Surrogate-model predictions

When the Ba3V2O8 (0001)/SnO2 (101) interface is calculated with estimated r2SCAN+rVV10, the work of interfacial separation is 0.61 J m-2.

When the LaSb (100)/TiRu (100) interface is calculated with estimated r2SCAN+rVV10, the work of interfacial separation is 2.57 J m-2.

When Fm-3m Fe3Al(110) on F-43m BAs(110) is calculated with estimated r2SCAN+rVV10 (remark: this method failed a lab check: work of separation), the work of interfacial separation is 2.46 J m-2.

When the BaNbO3 (100)/ZrN (100) interface is calculated with estimated r2SCAN+rVV10, the work of interfacial separation is 1.68 J m-2.

We ran estimated r2SCAN+rVV10 on the V3B2 (201)/KLaTe2 (10-14) interface (remark: this method failed a lab check: work of separation) and found that its work of interfacial separation is 1.32 J m-2.

When the Au (110)/Pt5Se4 (001) interface is calculated with estimated r2SCAN+rVV10, the work of interfacial separation is 1.43 J m-2.

When the LuRh2 (111)/SnS (100) interface is calculated with estimated r2SCAN+rVV10 (remark: this method failed a lab check: work of separation), the work of interfacial separation is 1.85 J m-2.

We ran estimated r2SCAN+rVV10 on I4/mmm In(101) on Pmmn Cu3Ge(100) and found that its work of interfacial separation is 1.54 J m-2.

We ran estimated r2SCAN+rVV10 on the HoN (100)/InP (110) interface and found that its work of interfacial separation is 0.66 J m-2.

We ran estimated r2SCAN+rVV10 on P-3m1 Ba5Ta4O15(0001) on P42/ncm AuBr(001) and found that its work of interfacial separation is 0.27 J m-2.

When Fm-3m Co2MnSi(111) on Pnma TlF3(101) is calculated with estimated r2SCAN+rVV10 (remark: this method failed a lab check: work of separation), the work of interfacial separation is 3.9 J m-2.

We ran estimated r2SCAN+rVV10 on the Ti3Al (10-10)/TaC (100) interface and found that its work of interfacial separation is 3.26 J m-2.